Machine-learning estimates, not calculations

formula, symmetry, system, method, remark, result
4H-SiC, -, titanium–potassium defect pair (Ti_Si–Kᵢ), ML-estimated HSE06, -, binding energy (positive if they attract) (Ti_Si(-1) + K_i(+1) → Ti_Si–K_i(0)) 0.96 eV
alpha-quartz SiO₂, P3₂21, tellurium–copper defect pair (Te_O–Cuᵢ), ML-predicted HSE06, shallow levels aren't counted, transition level above valence band (+3/+2) 0.31 eV
wurtzite AlN, P63mc, Fe on Al's site next to interstitial Al, ML-estimated HSE06, -, binding energy (positive if they attract) (between neutral defects) 3.88 eV
ordered ferroelectric HfZrO₄, -, "Nᵢ diffusion, 1- charge state", ML-predicted r2SCAN, -, migration barrier 0.91 eV
monoclinic HfO2, P21/c, As on Hf's site next to interstitial Cu, surrogate HSE06, shallow levels aren't counted, transition level above valence band (-2/-4) 5.33 eV
β-Ga2O3, C2/m, Se on O's site next to interstitial Cu, estimated HSE06, -, binding energy (positive if they attract) (Se_O(0) + Cu_i(+1) → Se_O–Cu_i(+1)) 0.34 eV
molybdenite (MoS₂), P6₃/mmc, nitrogen–zirconium defect pair (NS–ZrMo), ML-predicted HSE06, -, binding energy (positive if they attract) (N_S(0) + Zr_Mo(-2) → N_S–Zr_Mo(-2)) 0.19 eV
ZrSiO4, I41/amd, As on Zr's site next to As on Zr's site, ML-estimated HSE06, -, binding energy (positive if they attract) (As_Zr(-1) + As_Zr(-1) → As_Zr–As_Zr(-2)) 0.24 eV